Estimates from a network trained on simulations for materials that may not exist.

We ran ML-HSE06 on orthorhombic Sr$_{11}$Al$_{24}$BeO$_{48}$ (Imm2) and found that its predicted band gap E$_g$ is 5.4 eV.
We ran ML-HSE06 on monoclinic KTaOCl$_4$ (C2) and found that its predicted band gap E$_g$ is 4.2 eV.
When monoclinic TlBiIrO$_4$ (P2$_1$/m) is calculated with ML-HSE06, the predicted band gap E$_g$ is 0.1 eV.
We ran ML-G0W0 with spin-orbit coupling on tetragonal Li$_5$PS (P4/mmm) and found that its predicted band gap E$_g$ is 2.7 eV.
When triclinic Sr$_2$Y$_2$ScTl$_2$H$_2$Cl$_{13}$ (P1) is calculated with ML-HSE06, the predicted band gap E$_g$ is 5.1 eV.
We ran ML-HSE06 on ZnNiFeInO5 (P3m1) and found that its predicted band gap E$_g$ is 2.6 eV.
We ran ML-HSE06 on NaLaTa2O7 (P4122) and found that its predicted band gap E$_g$ is 4.1 eV.
We ran ML-HSE06 on hexagonal PrCuSi (P6$_3$/mmc) (remark: 4f levels left out) and found that its predicted band gap E$_g$ is 0.0 eV.
We ran ML-HSE06 on tetragonal Tl$_2$GeIn$_2$Se$_3$ (I4cm) and found that its predicted band gap E$_g$ is 0.1 eV.
We ran ML-HSE06 on monoclinic In$_3$Al$_{13}$S$_{21}$ (Cm) and found that its predicted band gap E$_g$ is 3.5 eV.
When monoclinic Ta$_2$LiTe$_4$ (P2$_1$/c) is calculated with ML-HSE06, the predicted band gap E$_g$ is 0.0 eV.
When monoclinic S$_{14}$H$_{12}$BrF$_3$Se$_2$ (P2$_1$) is calculated with ML-HSE06, the predicted band gap E$_g$ is 3.3 eV.
We ran ML-HSE06 on monoclinic TlFe(SO$_4$)F (C2/c) and found that its predicted band gap E$_g$ is 4.2 eV.
When C9H9HfO3S (P-1) is calculated with ML-HSE06, the predicted band gap E$_g$ is 3.7 eV.
When Sr3WO6 (P1) is calculated with ML-HSE06, the predicted band gap E$_g$ is 4.6 eV.
When La2SeS2 (Immm) is calculated with ML-HSE06, the predicted band gap E$_g$ is 2.9 eV.